About these data: all values are estimated by a machine-learned model of the named method and are neither calculated nor measured. Some random noise has been added.

Property: interface segregation energy (lowest-energy interface site minus semiconductor bulk site); system: Zr at an interstitial site at the buried interface of a-Ho2Si2O7-covered Si(100) (remark: an idealized interface; a learned potential made the glass); estimated r²SCAN value: -6.1 eV.
The table lists the estimated HSE06 binding energy (positive if bound) for neutral pair from neutral constituents for H replacing Se paired with Ca replacing W in 2H-tungsten diselenide as 1.59 eV.
The interface segregation energy (referenced to the dopant inside the semiconductor, negative if the best interface site attracts it) that estimated r²SCAN assigns to an interstitial Cr atom at the junction of TiNi and SiGe(110) (remark: an idealized interface) is -2.6 eV.
The estimated r²SCAN functional places the minimum segregation energy (interface minus semiconductor interior, at the most favourable site) for a single Mg atom replacing Ge at an interface site in the Ru/Ge(111) stack (remark: an idealized interface) at -1.75 eV.
Estimated HSE06 predicts the pair dissociation energy (energy needed to split the neutral pair into isolated neutral defects) for the O-on-Mo substitution in the first coordination shell of Cu at a site normally held by Te in MoTe2 monolayer to be 1.12 eV.
Estimated r²SCAN | the In(101)/MgB2(10-11) stack with Cl at 1.29 monolayer coverage between the layers (remark: not checked against measurements) | relaxed film-substrate work of separation | 1.0 J/m^2
